# Learned estimates of DFT results for known or invented materials (not first-principles results)

formula	symmetry	system	functional	remark	result
amorphous Mg52Si48 oxynitride with 53% N	-	-	ML-r²SCAN	a learned potential made the glass	static dielectric constant 9.5
TlCr(SO4)2	P2	-	ML-r2SCAN+U	-	mean electron effective mass 10.4 electron masses
Mg in W at 750 K	-	-	ML-r²SCAN	-	free energy of segregation to grain boundaries -0.74 eV
Be₃Si₂HgGe₂As₈	Fmm2	-	ML-r²SCAN	-	electronic permittivity by r2SCAN 12.3
AuRhPbS3	Cmcm	-	ML-r²SCAN	-	estimated band gap 0.00 eV
Ti3Rh5 on InAlP2(110)	-	-	ML-r2SCAN with HSE06 band edges	this method failed a lab check	electron barrier 1.02 eV
bowieite (Rh₂S₃)	-	-	ML-r²SCAN	-	static dielectric constant 22.6
a-Ge₂₈.₆Mg₈.₅O₅₇.₂N₅.₇	-	-	ML-r²SCAN	a learned potential made the glass	static dielectric constant 8.5
Cs₂ZnCl₃F	Immm	-	ML-HSE	-	estimated band gap 5.62 eV
In₀.₅Al₀.₁₂₅Ga₀.₃₇₅As₀.₆₈₇₅P₀.₃₁₂₅/Zn₀.₆₈₇₅Hg₀.₃₁₂₅S, coherently strained to (001)-oriented InAs	-	-	ML-HSE06 + SOC	this method failed a lab check	electron barrier from the first layer into the second -0.12 eV
Ra₂(TeO₃)Br₂	Pccn	Ra vacancy (V_{Ra}) diffusion, ion charge: 2, path: the easiest	ML-HSE06 on a learned potential's paths	-	migration barrier 1.02 eV
Sc₄N(0001) slab	P3̄m1	-	ML-r²SCAN	-	work function 3.87 eV
Ge₁₃H₁₄Cl₂CoAs₂	Imm2	-	ML-r2SCAN+rVV10 and HSE06	-	static dielectric constant 7.3
ZrSn₃O₈	P2/c	-	ML-HSE	-	static dielectric constant 13.8
AlAs/GaSb₀.₂₅As₀.₇₅, coherently strained to (001)-oriented In₀.₃₇₅Ga₀.₆₂₅As	-	-	ML-HSE06 + SOC	this method failed a lab check	hole barrier from the first layer into the second -0.77 eV
Sr2TiO4	I4/mmm	interstitial H, in the growth that favours it most	ML-r2SCAN with HSE06 band edges	further charges may be stable	formation energy with Fermi level in mid gap 0.07 eV